Machine-learning estimates, not calculations

Crystal & Method & Remark & W_sep [J/m2] \\
\hline
Pm-3m LaPb3(110) on F-43m TiPtGe(110) & surrogate r2SCAN+rVV10 & this method failed a lab check: work of separation & 2.03 \\